Crystal	Space group	System	Method	Energy of formation [eV]
Os2Lu2O7	C2/c, no. 15	neutral missing oxygen atom, O-rich	ML-r2SCAN	3.78
Fe2Ba3O6	I4/mmm, no. 139	neutral missing oxygen atom, O-rich	ML-r2SCAN	4.02
Ir3GaB4	P63/m, no. 176	neutral missing gallium atom, Ga-rich	ML-r2SCAN	0.39
Al2La5	Ibam, no. 72	neutral missing aluminum atom, Al-rich	ML-r2SCAN	1.81
Ti4BN2	Cmcm, no. 63	neutral missing nitrogen atom, N-rich	ML-r2SCAN	4.36
CdMn2C	P63/mmc, no. 194	neutral missing carbon atom, C-rich	ML-r2SCAN	1.18
VTlO3	R-3, no. 148	neutral missing oxygen atom, O-rich	ML-r2SCAN+rVV10	4.12
AgInO2	R-3m	neutral Ag vacancy, Ag-rich	ML-r2SCAN	1.56
RhTe2	P21/m, no. 11	neutral missing tellurium atom, Te-rich	ML-r2SCAN+rVV10	1.87
TiTaSi	Pnma, no. 62	neutral missing tantalum atom, Ta-rich	ML-r2SCAN	3.46
Ag2HgSiS4	Pmn21	neutral S vacancy, S-rich	ML-r2SCAN+rVV10	1.78
Mn6HoGe6	P6/mmm, no. 191	neutral missing manganese atom, Mn-rich	ML-r2SCAN	1.64
ordered Ga0.875In0.125As	F-43m, no. 216	neutral missing gallium atom, Ga-rich	ML-r2SCAN	3.49
BiY3Se3S3	Cm, no. 8	neutral missing selenium atom, Se-rich	ML-r2SCAN+rVV10	2.91
PdRh2Ni	P4/mmm, no. 123	neutral missing rhodium atom, Rh-rich	ML-r2SCAN	1.44
Ir12MnCr3	P4/mmm, no. 123	neutral missing iridium atom, Ir-rich	ML-r2SCAN	2.28
BiAuCs2	Cmcm, no. 63	neutral missing bismuth atom, Bi-rich	ML-r2SCAN	2.36
Al4GeSb2Te	I-4, no. 82	neutral missing aluminum atom, Al-rich	ML-r2SCAN+rVV10	2.51
PbK8Te6	I-42m, no. 121	neutral missing potassium atom, K-rich	ML-r2SCAN	2.61
Rh2MgCaO5	P2/m, no. 10	neutral missing oxygen atom, O-rich	ML-r2SCAN	3.22
Au2Ti	I4/mmm, no. 139	neutral missing gold atom, Au-rich	ML-r2SCAN	1.48
NbZrBa2O6	Fm-3m, no. 225	neutral missing oxygen atom, O-rich	ML-r2SCAN	6.94
Ca2AgS	Cmcm	neutral Ca vacancy, Ca-rich	ML-r2SCAN+rVV10	2.19
AlTlBa2O6	I-42m, no. 121	neutral missing aluminum atom, Al-rich	ML-r2SCAN	10.38